Surrogate-model predictions

Ge-I, K_i–Bi_Ge complex
functional: estimated HSE06
binding energy (positive if they attract) (between neutral defects): 0.02 eV

wurtzite GaN (P63mc), interstitial Ga next to interstitial O
functional: ML-predicted HSE06
binding energy (positive if they attract) (Ga_i(+1) + O_i(-2) → Ga_i–O_i(-1)): 1.94 eV

monoclinic ZrO2, migration of the As_O–V_O pair, charge state +3
functional: estimated r2SCAN
migration barrier: 2.59 eV

β-Ga2O3 (C2/m), In on Ga's site next to Se on O's site
functional: surrogate HSE06
binding energy (positive if they attract) (In_Ga(0) + Se_O(+2) → In_Ga–Se_O(+2)): -0.08 eV

zincblende InP, interstitial Au diffusion, charge state -1
functional: ML-HSE06
migration barrier: 0.74 eV

CdTe (F-43m), N migration by the interstitial mechanism, zinc-blende, charge 0
functional: surrogate r2SCAN
migration barrier: 0.79 eV

wurtzite AlN (P63mc), I on N's site next to Ti on Al's site
functional: ML-estimated HSE06
remark: shallow levels aren't counted
transition level above valence band (+2/+1): 3.4 eV

zincblende AlAs, interstitial Cu diffusion, charge state 0
functional: estimated HSE06
migration barrier: 0.41 eV

monoclinic HfO2, Mn_i–Si_Hf complex
functional: surrogate HSE06
binding energy (positive if they attract) (Fermi level at the conduction band's bottom): 0.53 eV

ZnTe (F-43m), Al on Zn's site next to B on Zn's site
functional: ML-predicted HSE06
binding energy (positive if they attract) (Al_Zn(+1) + B_Zn(+1) → Al_Zn–B_Zn(+2)): -0.17 eV

β-SiC, vanadium replacing Si neighboring Ga replacing C
functional: ML-HSE06
binding energy (positive if they attract) (Fermi level at the conduction band's bottom): 0.32 eV

diamond cubic Si, H_i–Cu_i complex
functional: ML-predicted HSE06
binding energy (positive if they attract) (Fermi level at the conduction band's bottom): 1.18 eV

2H-MoS2 (P63/mmc), Cl on S's site next to interstitial Be
functional: ML-HSE06
remark: shallow levels aren't counted
transition level below conduction band (+3/+2): 1.25 eV

zincblende GaAs, Ni_i–V_As complex
functional: ML-estimated HSE06
binding energy (positive if they attract) (v_As(-1) + Ni_i(0) → v_As–Ni_i(-1)): 1.08 eV

zincblende GaSb, V_Sb–Hf_Ga complex
functional: surrogate HSE06
remark: shallow levels aren't counted
transition level above valence band (+2/0): 0.11 eV

bixbyite In2O3 (Ia-3), V_O–Ca_In complex
functional: estimated HSE06
binding energy (positive if they attract) (between neutral defects): 2.93 eV

wurtzite ZnO, migration of the Ge_Zn–V_Zn pair, charge state 0
functional: estimated r2SCAN
migration barrier: 1.62 eV

alpha-quartz GeO2, Si_Ge–Be_Ge complex
functional: surrogate HSE06
remark: shallow levels aren't counted
transition level above valence band (0/-1): 2.5 eV

α-Al2O3 (R-3c), Al_i–Fe_Al complex
functional: ML-estimated HSE06
remark: shallow levels aren't counted
transition level above valence band (-1/-2): 7.91 eV

rhombohedral LaAlO3 (R-3c), I_O–Ge_Al complex
functional: surrogate HSE06
binding energy (positive if they attract) (Ge_Al(0) + I_O(+1) + e⁻ → Ge_Al–I_O(0)): 0.43 eV

ZrN (Fm-3m), Cd migration by the vacancy mechanism, rock-salt, on N's site, paired with a vacancy of N
functional: estimated r2SCAN
migration barrier: 3.69 eV

beta-Si3N4 (P63/m), Na_Si–Al_Si complex
functional: estimated HSE06
binding energy (positive if they attract) (Al_Si(-1) + Na_Si(-3) → Al_Si–Na_Si(-4)): -1.77 eV

sinoite (Si2N2O), V_O–In_Si complex
functional: ML-predicted HSE06
remark: shallow levels aren't counted
transition level above valence band (-1/-2): 6.49 eV

zincblende Si0.5Ge0.5, P_Ge–Cd_Si complex, ordered alloy phase
functional: ML-predicted HSE06
binding energy (positive if they attract) (Fermi level at the conduction band's bottom): 1.26 eV

cubic diamond (C), F_i–Ni_C complex
functional: ML-HSE06
binding energy (positive if they attract) (Ni_C(+1) + F_i(-1) → Ni_C–F_i(0)): 2.59 eV

zinc-blende GaP (F-43m), Be on Ga's site next to Si on Ga's site
functional: surrogate HSE06
binding energy (positive if they attract) (Fermi level at the valence band's top): 0.34 eV

low quartz (SiO2), P_Si–Na_Si complex
functional: estimated HSE06
remark: shallow levels aren't counted
transition level above valence band (+2/+1): 0.49 eV

ZrSiO4 (I41/amd), Hf on Zr's site next to interstitial H
functional: ML-HSE06
binding energy (positive if they attract) (Fermi level at mid-gap): 0 eV

tetragonal rutile SnO2, Zn_Sn–Mn_Sn complex
functional: estimated HSE06
binding energy (positive if they attract) (Mn_Sn(+1) + Zn_Sn(-1) → Mn_Sn–Zn_Sn(0)): 1.43 eV

α-SnO (P4/nmm), Be_i–Ta_Sn complex
functional: estimated HSE06
binding energy (positive if they attract) (Ta_Sn(+1) + Be_i(+2) + 2 e⁻ → Ta_Sn–Be_i(+1)): -0.31 eV

InGaZnO4 (P2/m), Te_O–Nb_In complex, ordered alloy phase
functional: ML-estimated HSE06
binding energy (positive if they attract) (Nb_In(+2) + Te_O(+4) → Nb_In–Te_O(+6)): -1.47 eV